Estimates from a network trained on simulations for known or invented materials

[ML-r2SCAN] Na2In6Te3PdSe8 (space group I41/amd): hole effective mass = 1.93 mₑ